Machine-learning estimates, not calculations

A vacancy of N next to a vacancy of O in Si2N2O (space group Cmc21) was studied in ML-predicted HSE06, where its association energy (v$_{\mathrm{N}}$[0] + v$_{\mathrm{O}}$[0] → (v$_{\mathrm{N}}$–v$_{\mathrm{O}}$)[0], energy cost of separating the pair) equals 0.64 eV. The fluorine–sodium complex (F$_{\mathrm{O}}$–Na$_{\mathrm{Ti}}$) in anatase (titania) was studied in ML-estimated HSE06, where its association energy (neutral defects, energy cost of separating the pair) equals 3.08 eV. Within ML-estimated HSE06, a monovacancy neighboring an interstitial vanadium atom in diamond cubic silicon is found to have an association energy (Fermi energy at the valence band edge, energy cost of separating the pair) of 1.75 eV. Within estimated HSE06, the magnesium–manganese complex (Mg$_{\mathrm{Ge}}$–Mn$_{\mathrm{i}}$) in quartz-type germania is found to have an association energy (Mg$_{\mathrm{Ge}}$[2-] + Mn$_{\mathrm{i}}$[1+] → (Mg$_{\mathrm{Ge}}$–Mn$_{\mathrm{i}}$)[1-], energy cost of separating the pair) of 2.64 eV. Within ML-estimated HSE06, the indium–lanthanum complex (In$_{\mathrm{Hf}}$–La$_{\mathrm{Hf}}$) in hafnium orthosilicate (space group I4$_{1}$/amd, No. 141) is found to have an association energy (In$_{\mathrm{Hf}}$[1-] + La$_{\mathrm{Hf}}$[0] → (In$_{\mathrm{Hf}}$–La$_{\mathrm{Hf}}$)[1-], energy cost of separating the pair) of 0.16 eV. Within ML-predicted HSE06, the vacancy–cobalt complex (v$_{\mathrm{O}}$–Co$_{\mathrm{i}}$) in ordered Hf$_{0.5}$Zr$_{0.5}$O$_{2}$ (space group Pc, No. 7) (long-range-ordered alloy) is found to have an association energy (v$_{\mathrm{O}}$[1-] + Co$_{\mathrm{i}}$[1-] → (v$_{\mathrm{O}}$–Co$_{\mathrm{i}}$)[2-], energy cost of separating the pair) of 1.14 eV. B on Si's site next to Be on Si's site in 3C-SiC (space group F-43m) was studied in ML-HSE06, where its association energy (B$_{\mathrm{Si}}$[1-] + Be$_{\mathrm{Si}}$[0] → (B$_{\mathrm{Si}}$–Be$_{\mathrm{Si}}$)[1-], energy cost of separating the pair) equals 0.54 eV. Within estimated HSE06, chlorine at the nitrogen position neighboring an interstitial vanadium atom in w-aluminum nitride is found to have an association energy (Cl$_{\mathrm{N}}$[0] + vanadium$_{\mathrm{i}}$[1-] → (Cl$_{\mathrm{N}}$–vanadium$_{\mathrm{i}}$)[1-], energy cost of separating the pair) of 1.15 eV. Within ML-predicted HSE06, the carbon–vacancy complex (C$_{\mathrm{O}}$–v$_{\mathrm{O}}$) in magnesia (space group Fm$\bar{3}$m, No. 225) is found to have an association energy (C$_{\mathrm{O}}$[2+] + v$_{\mathrm{O}}$[2+] → (C$_{\mathrm{O}}$–v$_{\mathrm{O}}$)[4+], energy cost of separating the pair) of -0.6 eV. C on La's site next to F on O's site in hexagonal La2O3 (space group P-3m1) was studied in ML-HSE06, where its association energy (C$_{\mathrm{La}}$[2+] + F$_{\mathrm{O}}$[1+] → (C$_{\mathrm{La}}$–F$_{\mathrm{O}}$)[3+], energy cost of separating the pair) equals 0.32 eV. Within ML-estimated HSE06, the hafnium–niobium complex (Hf$_{\mathrm{Al}}$–Nb$_{\mathrm{Al}}$) in zinc-blende aluminum arsenide is found to have an association energy (Fermi energy at the conduction band edge, energy cost of separating the pair) of 0.52 eV. The cobalt–iron complex (Co$_{\mathrm{i}}$–Fe$_{\mathrm{i}}$) in carbon (space group Fd$\bar{3}$m, No. 227) was studied in estimated HSE06, where its association energy (Co$_{\mathrm{i}}$[0] + Fe$_{\mathrm{i}}$[1-] → (Co$_{\mathrm{i}}$–Fe$_{\mathrm{i}}$)[1-], energy cost of separating the pair) equals 2.07 eV.